## Ca4Bi2O(001) (I4/mmm)/C(100) (Fd-3m)
ML-r²SCAN+rVV10 with HSE06 band edges results
barrier height for holes going from Ca4Bi2O to C: 1.10 eV